Properties predicted by machine learning for known or invented materials (not first-principles results)

When a P6₃/mcm Hf₅Al₃N(101̄0) contact to C2/m SrBi₂O₄(100) is calculated with ML-r2SCAN+rVV10 with HSE06 band edges (remark: this method failed a lab check), the n-SBH is 0.30 eV.

We ran ML-r2SCAN on Pd6SiSb2 in P-62m and found that its bulk modulus is 150 GPa.

We ran ML-r2SCAN on Sc2Pd5Ge3 in Cmc21 and found that its bulk modulus is 139 GPa.

When the crystalline Ta₃Ir/a-HfO₂ interface is calculated with ML-r2SCAN (remark: a learned potential made the glass), the unrelaxed work of separation is 3.60 J/m2.

When a stack with a mixed oxide of dysprosium (75%) and praseodymium (25%) between amorphous SiO₂ and amorphous HfO₂ is calculated with ML-r2SCAN (remark: a learned potential made the glass; this method failed a lab check; the HfO2 is largely crystalline), the Vt shift is -0.449 V.

When the V_S× defect in BaHfS₃ in P4/mbm (in the sulfur-rich limit) is calculated with ML-r2SCAN, the formation energy is 3.02 eV.

When the junction between ZnTe₀.₈₁₂₅S₀.₁₈₇₅ and InAs, (001) orientation, at the in-plane lattice constant of InP is calculated with ML-HSE06 + SOC (remark: this method failed a lab check), the valence band offset of ZnS₀.₁₈₇₅Te₀.₈₁₂₅ with respect to InAs is -0.24 eV.

When SrAg₆Sn₆ in Immm is calculated with ML-r2SCAN+rVV10, the rigidity modulus is 25.0 GPa.

When Ba₅Mg₆ in Cmmm is calculated with ML-r2SCAN, the ΔHf is 0.00 eV per atom.

When the junction between Ga₀.₈₁₂₅In₀.₁₈₇₅Sb and Ga₀.₆₈₇₅Al₀.₃₁₂₅As, (001) orientation, at the in-plane lattice constant of InP₀.₆₈₇₅Sb₀.₃₁₂₅ is calculated with ML-HSE06 + SOC (remark: this method failed a lab check), the valence band offset of In₀.₁₈₇₅Ga₀.₈₁₂₅Sb with respect to Al₀.₃₁₂₅Ga₀.₆₈₇₅As is 0.53 eV.

We ran ML-r2SCAN+U and HSE06 on Cd₃CoV₂O₉ in P3̄m1 and found that its static εr is 64.3.

We ran ML-r2SCAN+rVV10 on the (111̄) facet of Na₂MgMnSe₄ in C2 and found that its E_surf is 0.42 J/m2.

When the (010) facet of GeTiO₄ in P2/c is calculated with ML-r2SCAN, the valence band maximum below the vacuum level is 8.02 eV.

When the (114) facet of TiSi₂ in I4/mmm is calculated with ML-r2SCAN, the adsorption energy E_ads of H at the r2SCAN level is -0.31 eV.

We ran an ML model of the study of adsorption in HSE06 (starting from r2SCAN+rVV10's structures) on the (131) facet of Co₁₃Ni₂ in P1̄ and found that its adsorption energy E_ads of H at the HSE06 level is -0.64 eV.

We ran ML-r2SCAN on the NbSi/a-ZrO₂ interface, interfacial oxygen 2 nm⁻² (remark: a learned potential made the glass; this method failed a lab check) and found that its WF_eff is 4.15 eV.